Surrogate-model predictions

We ran ML-r2SCAN+rVV10 on the C2 Ni5Ge3(100)/Fd-3m C(111) interface (remark: this method failed a lab check: work of separation) and found that its interfacial work of separation is 4.6 J m⁻².

We ran ML-r2SCAN+rVV10 on the P-3m1 PdTe2(0001)/R-3 Mo3Te4(01-12) interface and found that its interfacial work of separation is 0.4 J m⁻².

When the Pm-3m HfRu(100)/Fm-3m Rh(100) interface is calculated with ML-r2SCAN+rVV10, the interfacial work of separation is 5.9 J m⁻².

We ran ML-r2SCAN+rVV10 on the Fm-3m ZrB12(100)/Fd-3m LaNi2(100) interface and found that its interfacial work of separation is 4 J m⁻².

We ran ML-r2SCAN+rVV10 on Fd-3m TiW(111) [bcc (111)] on I41/amd Sn(110) and found that its interfacial work of separation is 3.2 J m⁻².

When Pbam Ru5Si3(100) on Pmmn Ag3Sn(021) is calculated with ML-r2SCAN+rVV10, the interfacial work of separation is 2.7 J m⁻².

When the Pnma Co2Si(001)/I4/mmm TiAl3(101) interface is calculated with ML-r2SCAN+rVV10, the interfacial work of separation is 4.6 J m⁻².

We ran ML-r2SCAN+rVV10 on Fm-3m Th(100) on Cmc21 WP2(010) and found that its interfacial work of separation is 3.1 J m⁻².

We ran ML-r2SCAN+rVV10 on I4/mcm Nb5Ge3(211) on R-3m CaCN2(01-12) (remark: this method failed a lab check: work of separation) and found that its interfacial work of separation is 0.9 J m⁻².

When the Pm-3m RuAl(100)/Fm-3m BaS(100) interface is calculated with ML-r2SCAN+rVV10 (remark: this method failed a lab check: work of separation), the interfacial work of separation is 1.8 J m⁻².

When the Immm V3B4(112)/I4/mmm K2UO4(001) interface is calculated with ML-r2SCAN+rVV10 (remark: this method failed a lab check: work of separation), the interfacial work of separation is 0.7 J m⁻².

When ZrSi2(001) with a Zr(0001) overlayer is calculated with ML-r2SCAN+rVV10 (remark: this method has passed no lab check, and failed one on pairs that react), the interfacial work of separation is 3.9 J m⁻².

When the R-3m Bi(01-15)/P-3m1 CaCd2As2(0001) interface is calculated with ML-r2SCAN+rVV10 (remark: this method failed a lab check: work of separation), the interfacial work of separation is 0.5 J m⁻².

When the P4/nmm Ba2OTe(001)/P-3m1 MgI2(0001) interface is calculated with ML-r2SCAN+rVV10, the interfacial work of separation is 0.2 J m⁻².

We ran ML-r2SCAN+rVV10 on the P4/mmm Ba2Nb5O9(001)/Fd-3m Ge(111) interface (remark: this method failed a lab check: work of separation) and found that its interfacial work of separation is 1.4 J m⁻².

We ran ML-r2SCAN+rVV10 on the Fm-3m Au(100)/F-43m YPtSb(100) interface (remark: this method failed a lab check: work of separation) and found that its interfacial work of separation is 2.3 J m⁻².